{"formula": "Hf2 O6 W1", "sg": "C2/m", "case": "V_O migration, ion charge: -2, path: the easiest", "xc": "ML-r2SCAN+U on a learned potential's paths", "migration barrier [eV]": 1.19}